Machine-learning estimates, not calculations

surrogate r2SCAN+rVV10 gives P4/mmm FePt(001) on Pm-3m LaZn(111) a work of separation of 3.3 J/m².

surrogate r2SCAN+rVV10 predicts that Fm-3m InTe(111) on P63mc CdSe(0001)B (remark: this method failed a lab check: work of separation) has a work of separation of 0.68 J/m².

surrogate r2SCAN+rVV10 gives MoC(10-10)/TeO2(100) (remark: this method failed a lab check: work of separation) a work of separation of 0.35 J/m².

surrogate r2SCAN+rVV10 predicts that P63/mmc Mg(0001) on R-3m CdCl2(0001) (remark: this method failed a lab check: work of separation) has a work of separation of 0.13 J/m².

surrogate r2SCAN+rVV10 gives I-42d CuGaSe2(110) on Pnma CaTiO3(100) a work of separation of 1.01 J/m².

surrogate r2SCAN+rVV10 gives Zn(0001)/Bi2Te2Se(0001) (remark: this method failed a lab check: work of separation) a work of separation of 0.45 J/m².

surrogate r2SCAN+rVV10 predicts that Cu3Sn(001)/VN(100) has a work of separation of 1.08 J/m².

surrogate r2SCAN+rVV10 predicts that hexagonal NbN(10-10)/WN(10-10) has a work of separation of 2.85 J/m².

surrogate r2SCAN+rVV10 predicts that Y3Ge5(001)/BaZnF4(010) (remark: this method failed a lab check: work of separation) has a work of separation of 0.44 J/m².

surrogate r2SCAN+rVV10 predicts that LaCuOSe(100)/Sr2PdO3(001) has a work of separation of 0.95 J/m².

surrogate r2SCAN+rVV10 predicts that MnSb(10-10)/Zr5Si3(10-11) has a work of separation of 2.31 J/m².

surrogate r2SCAN+rVV10 gives V2O5(001)/CaH2(001) a work of separation of 0.88 J/m².

surrogate r2SCAN+rVV10 predicts that YCuS2(001)/K2PtS2(011) has a work of separation of 0.62 J/m².

surrogate r2SCAN+rVV10 predicts that P63/mcm Hf5Si3(10-10) on Fm-3m ZrN(100) has a work of separation of 3.08 J/m².

surrogate r2SCAN+rVV10 gives the interface between Pb(111) and B-ended Mo2B(001) (remark: this method has passed no lab check, and failed one on pairs that react) a work of separation of 1.6 J/m².

surrogate r2SCAN+rVV10 predicts that NiAs(10-10)/ZrGe(001) has a work of separation of 1.59 J/m².

surrogate r2SCAN+rVV10 gives Pmmn Cu3Sn(021) on Fm-3m CsH(100) (remark: this method failed a lab check: work of separation) a work of separation of 0.81 J/m².

surrogate r2SCAN+rVV10 gives BaAu2P4(001)/RbCaF3(110) a work of separation of 0.53 J/m².

surrogate r2SCAN+rVV10 gives V(111)/MgO(100) (remark: this method failed a lab check: work of separation) a work of separation of 1.62 J/m².

surrogate r2SCAN+rVV10 predicts that Ta5B6(010)/cubic GaN(110) (remark: this method failed a lab check: work of separation) has a work of separation of 2.77 J/m².

surrogate r2SCAN+rVV10 predicts that Pd3Sn(111)/MoSe2(0001) (remark: this method failed a lab check: work of separation) has a work of separation of 0.94 J/m².

surrogate r2SCAN+rVV10 predicts that Cd(10-10)/Ba3MgNb2O9(10-12) (remark: this method failed a lab check: work of separation) has a work of separation of 0.78 J/m².

surrogate r2SCAN+rVV10 predicts that GaAs(100)/Ga2AsP(100) [zincblende (110)] has a work of separation of 1.12 J/m².

surrogate r2SCAN+rVV10 gives Ir(111)/CaAgP(10-10) (remark: this method failed a lab check: work of separation) a work of separation of 3.27 J/m².

surrogate r2SCAN+rVV10 predicts that hexagonal CdS(11-20)/YN(100) has a work of separation of 0.71 J/m².

surrogate r2SCAN+rVV10 predicts that TiAl3(001)/ZnO(10-10) (remark: this method failed a lab check: work of separation) has a work of separation of 2.16 J/m².

surrogate r2SCAN+rVV10 gives Nb5Te4(110)/CaS(100) (remark: this method failed a lab check: work of separation) a work of separation of 0.32 J/m².

surrogate r2SCAN+rVV10 gives TaP(103)/Bi4Se3(0001) a work of separation of 0.72 J/m².

surrogate r2SCAN+rVV10 predicts that NbAs2(001)/Er2O2Se(0001) (remark: this method failed a lab check: work of separation) has a work of separation of 1.7 J/m².

surrogate r2SCAN+rVV10 gives Fd-3m HfMo2(110) on Fm-3m YB12(110) a work of separation of 6.14 J/m².

surrogate r2SCAN+rVV10 gives SrGa4(103)/ThGe(100) a work of separation of 1.5 J/m².

surrogate r2SCAN+rVV10 predicts that AlSb(110)/La2Hf2O7(110) has a work of separation of 0.85 J/m².